crystal; symmetry; system; functional; LTC along the c-axis [W m⁻¹ K⁻¹]
orthorhombic O3 Rb2 Sn2; Pnma; T = 300 K; ML-DFT (r2SCAN); 1.08
Zn2W(PO4)2; P-1; at 300 K; ML-r²SCAN+U; 2.52
monoclinic Ca1 P2 S6; C2/c; T = 300 K; ML-r²SCAN+rVV10; 1.11
orthorhombic F1 In1 O5 Zr2; C222_1; T = 300 K; ML-DFT (r2SCAN); 3.8